{"formula": "CdW6Se8(10-11) slab", "sg": "R-3", "xc": "ML-RPBE", "adsorption energy of N by RPBE [eV]": 0.86}
{"formula": "Mo3GaSi5(101) slab", "sg": "P2", "xc": "ML-r²SCAN", "adsorption energy of F by r2SCAN [eV]": -1.18}
{"formula": "Co2Ni5Pt(110) slab", "sg": "Immm", "xc": "an ML model of the study of adsorption in HSE06+D4 (starting from r2SCAN+rVV10's structures)", "adsorption energy of CO by HSE06+D4 [eV]": -1.87}
{"formula": "ZnMnSe2(0001) slab", "sg": "P3m1", "xc": "ML-RPBE", "adsorption energy of C by RPBE [eV]": 4.61}
{"formula": "V4InSnC2(11-21) slab", "sg": "P-6m2", "xc": "an ML model of the study of adsorption in HSE06+D4 (starting from r2SCAN+rVV10's structures)", "adsorption energy of S by HSE06+D4 [eV]": -2.65}
{"formula": "NbWCo2(001) slab", "sg": "P4/nmm", "xc": "ML-RPBE", "adsorption energy of H by RPBE [eV]": -0.42}
{"formula": "Sc3ZrCu2(001) slab", "sg": "P4/mmm", "xc": "ML-RPBE", "adsorption energy of H by RPBE [eV]": -0.67}
{"formula": "Mg2Te3O8(44-1) slab", "sg": "C2/c", "xc": "ML-RPBE", "adsorption energy of H by RPBE [eV]": 0.54}
{"formula": "In2AsP", "sg": "P-4m2", "case": "(112) surface", "xc": "ML-RPBE", "adsorption energy of C by RPBE [eV]": 4.13}
{"formula": "AlZn7Fe4Pt20(511) slab", "sg": "Cmmm", "xc": "an ML model of the study of adsorption in HSE06+D4 (starting from r2SCAN+rVV10's structures)", "adsorption energy of H by HSE06+D4 [eV]": -0.75}
{"formula": "ordered Th5Sn1.5Ge1.5(001) slab", "sg": "Fmm2", "xc": "an ML model of the study of adsorption in HSE06 (starting from r2SCAN+rVV10's structures)", "adsorption energy of CO by HSE06 [eV]": -2.82}
{"formula": "MnN12Bi3(104) slab", "sg": "P4/mmm", "xc": "ML-RPBE", "adsorption energy of COOH by RPBE [eV]": -0.11}
{"formula": "YLu2SbTe3(211) slab", "sg": "Ima2", "xc": "an ML model of the study of adsorption in HSE06 (starting from r2SCAN's structures)", "adsorption energy of F by HSE06 [eV]": -1.78}
{"formula": "In4Te3(010) slab", "sg": "Pnnm", "xc": "ML-r²SCAN", "adsorption energy of NH3 by r2SCAN [eV]": -0.60}
{"formula": "Sc3V4N4(001) slab", "sg": "Pm", "xc": "an ML model of the study of adsorption in HSE06 (starting from r2SCAN's structures)", "adsorption energy of OH by HSE06 [eV]": -2.23}
{"formula": "Li2Ti21FeN19", "sg": "Cm", "case": "(100) surface", "xc": "an ML model of the study of adsorption in HSE06+D4 (starting from r2SCAN's structures)", "adsorption energy of H by HSE06+D4 [eV]": -0.93}